Estimates, from a fitted model

Columns: ML-estimated shear wave velocity [km s⁻¹]; ML-estimated bulk modulus [GPa]; ML-estimated total thermal conductivity [W/(cm K)]; ML-estimated highest optical mode frequency [cm⁻¹]; ML-estimated formation enthalpy [eV/atom]
Mn6CrNi2 intermetallic 3.16, 106, 0.130, 305, -0.12
Hf3GeC2 3.28, 201, 0.284, 626, -1.0
Rb2Pb2O3 (rubidium lead oxide) 1.55, 25.3, 0.0114, 570, -1.4
Ce0.98Te0.02 (cerium telluride) 1.36, 21.1, 0.083, 187, -0.13
CaFe2Ge2 (calcium iron germanide) (#164) 2.81, 84, 0.051, 287, -0.36
IN 1.20, 10.0, 0.0259, 1070, 0.57
K2Na3GaSiP4 2.60, 31.4, 0.0152, 477, -0.60
Cr0.188Fe0.752O (chromium iron oxide) 3.31, 164, 0.0453, 551, -1.7
Ca2.96Mg0.04Fe1.92Al0.08Si3O12 4.82, 156, 0.072, 963, -3.0
Cu0.71Ag0.29InTe2 (copper silver indium telluride) 1.74, 39.9, 0.0180, 181, -0.31
HfBe2S4 3.07, 70, 0.0289, 596, -1.4
ZrMoRu intermetallic (#194) 2.70, 203, 0.257, 286, -0.33
Pd2ZrSe 1.89, 131, 0.055, 220, -0.9
Dy0.7Y0.3 intermetallic (#194) 1.87, 40.5, 0.087, 135, -0.07
Zn0.82Ni0.18Se (zinc nickel selenide) (#216) 2.13, 63, 0.0244, 247, -0.73
NdSbIr 2.03, 122, 0.059, 190, -0.9
Cu2Ga0.2Ge0.8Se3 (#44) 2.06, 52, 0.0166, 290, -0.33
Ge4Sb8.69Sn3.31 1.85, 43.7, 0.109, 208, -0.02
CsHf0.16W1.84O6 (cesium hafnium tungsten oxide) 2.43, 77, 0.0176, 1005, -2.4
Fm-3m Cu0.02Ti0.98C0.97 6.3, 240, 0.413, 586, -1.0
I-42m Cu2.84Ag0.16SbSe4 1.96, 62, 0.0202, 221, -0.22
K4As4.36Sn7.64 1.80, 26.2, 0.0156, 220, -0.35
LuNi0.9Co0.1Sb (lutetium nickel cobalt antimonide) 2.58, 106, 0.0299, 210, -0.9
HfRhSb (hafnium rhodium antimonide) 2.46, 146, 0.096, 203, -1.0